amorphous Se-Sn-Te (13 at.% Sn and 10 at.% Te, balance Se) by ML-r2SCAN+rVV10 (remark: a learned potential made the glass) => energy of formation -0.05 eV atom⁻¹
Li$_2$CdZn$_3$Ga$_2$S$_8$ (P1), sulfur vacancy (VS), in the growth that favours it most by ML-r2SCAN with HSE06 band edges (remark: further charges may be stable) => formation energy ΔE$_f$ with the Fermi level at the center of the bandgap 1.84 eV
Ca$_5$Ge$_3$O$_{11}$ (P-1), iridium replacing germanium (IrGe) by an ML model of the study of a defect (r2SCAN, against HSE06's band edges, with one trapped carrier's self-interaction removed) (remark: further charges may be stable) => defect formation energy at mid-gap under the most favorable growth conditions 1.65 eV
CaLaInHfO6 (Pc), (010) surface by ML-r2SCAN => E$_{vac}$ − E$_{VBM}$ 6.06 eV
CaAu$_{11}$Al (C2/m) by ML-r2SCAN => shear modulus G 20.1 GPa
amorphous Si:H (6 at.% H, ρ = 2.854 g/cm³) by ML-r2SCAN+rVV10 (remark: a learned potential made the glass) => Young's modulus of elasticity 152 GPa
Sc4CuC2 (Cmcm) by ML-r2SCAN => estimated bandgap energy 0.00 eV
Ba$_2$SbF$_7$(010) (P2$_1$/c), from the bulk band edges by ML-r2SCAN+rVV10 => E$_{vac}$ − E$_{VBM}$ 6.78 eV
Si/In0.3125Ga0.6875As on GaAs(001) by ML-HSE06 with spin–orbit coupling (remark: this method failed a lab check) => valence band lineup (Si measured from In$_{0.3125}$Ga$_{0.6875}$As) -0.23 eV
Th2ZrO6 (P-3m1) by ML-r2SCAN => conduction-band effective mass 1.63 m0
La$_4$Si$_3$Sn$_3$Rh$_8$Au$_2$ (P4mm) by ML-r2SCAN => heat of formation -0.92 eV atom⁻¹
Ac$_3$Ta$_2$AlWO$_{14}$ (P-1) by ML-r2SCAN => conduction-band effective mass 3.0 m0
Sr$_3$CaNi (Cm) by ML-r2SCAN => intraband plasma frequency 1.86 eV
Au$_2$O$_3$(100) [Fdd2]/MgMoN$_2$(10-10) [P6$_3$/mmc] junction by ML-r2SCAN+rVV10 (remark: this method failed a lab check) => work of separation 3.00 J/m2
Rb2Te2 (P-62m) by ML-r2SCAN+rVV10 => total (electronic + ionic) dielectric constant 6.06
a-SiO$_2$/(Ba,Te)O$_x$/a-HfO$_2$ (Ba:Te = 75:25 in the interlayer) by ML-r2SCAN (remark: a learned potential made the glass; this method failed a lab check; the HfO2 is largely crystalline) => threshold voltage shift -1.191 V
Gd$_2$Nb$_2$O$_7$ (P1) by ML-r2SCAN => conduction-band effective mass 4.1 m0
PtCu$_8$ (I4/mmm) by ML-r2SCAN => heat of formation -0.05 eV atom⁻¹
nickel gallium oxide (Fd-3m) by ML-r2SCANh => ε$_∞$ 3.87
Sr4SmHfSc (P-4m2), (100) surface by ML-r2SCAN => work function Φ 2.61 eV
crystalline Mo$_3$ScN$_4$/a-HfSiO$_4$ by ML-r2SCAN (remark: a learned potential made the glass) => unrelaxed work of separation 1.28 J/m2
Cd$_{0.4375}$Zn$_{0.5625}$Se–Mg$_{0.9375}$Zn$_{0.0625}$Se heterointerface (substrate: Zn$_{0.4375}$Cd$_{0.5625}$Se(001)) by ML-HSE06 with spin–orbit coupling (remark: this method failed a lab check) => conduction band lineup (Zn$_{0.0625}$Mg$_{0.9375}$Se measured from Zn$_{0.5625}$Cd$_{0.4375}$Se) 0.84 eV
β-Al0.75In0.5Ga0.75O3/β-Al0.25Ga1.75O3 on β-Al0.5In0.25Ga1.25O3(010) by an ML model of a dielectric-dependent hybrid with spin–orbit coupling (remark: this method failed a lab check) => conduction band lineup (β-Al$_{0.25}$Ga$_{1.75}$O$_3$ measured from β-Al$_{0.75}$In$_{0.5}$Ga$_{0.75}$O$_3$) 0.25 eV
NiPdSn4 (P4/mmm) by ML-r2SCAN => B$_0$ 92 GPa
amorphous Ge49Se41Te10 by ML-r2SCAN+D3 (remark: a learned potential made the glass) => ΔE$_f$ -0.09 eV atom⁻¹
Pb(111) [Fm-3m]/ZnGeAs$_2$(110) [I-42d] interface by ML-r2SCAN+rVV10 with HSE06 band edges (remark: this method failed a lab check) => Schottky barrier to the conduction band 0.73 eV
NaLi$_3$Cu$_3$Pu$_{21}$AsF (P4/mmm) by ML-r2SCAN+rVV10 => estimated bandgap energy 0.00 eV
Zr$_3$Nb$_8$C$_7$ (P-3m1) by ML-r2SCAN, from the Fermi surface => ⟨ħω_p⟩ 2.92 eV
Zr$_9$S$_2$(101) [I4$_1$/amd]/CdS(10-10) [P6$_3$mc] interface by ML-r2SCAN+rVV10 with HSE06 band edges (remark: this method failed a lab check) => Schottky barrier to the conduction band 0.09 eV
WIr on Cd2SeTe(001) by ML-r2SCAN with HSE06 band edges (remark: this method failed a lab check) => Schottky barrier to the conduction band 0.19 eV
La2Ag6Al9 (P6/mmm) by ML-r2SCAN => shear modulus G 51 GPa
UTc$_4$C$_4$ (I4$_1$/amd) by ML-r2SCAN => heat of formation -0.11 eV atom⁻¹